Estimates, from a fitted model

For each compound: ML-estimated band gap [eV]; ML-estimated incompressibility [GPa]
K0.03Na0.97Al11O17: 7.23 160
NdRuWO8: 1.95 69
cubic NaCdP (space group F-43m): 1.07 47.5
Rb2GeI6: 1.27 12.1
CsDyCdTe3: 1.79 19.6
RbLaTeSe: 2.75 30.7
EuErAgS3: 2.02 59
BaTe4GeAg2: 0.93 30.1
Ta3Ti6MoO18: 0.55 201
AgCl0.9Br0.1: 3.02 43.0
Ga4.386Co0.02Cu0.981Se8.613: 1.70 46.5
Na2NdP2S7: 2.88 27.0
AgLaGeS3.6O0.4: 2.78 52
Ba2TmRuSe6: 0.74 53
CrAsOS3: 1.61 22.5
Ca2Mg0.03Zn0.97Sb2 (space group Cmc21): 0.73 43.4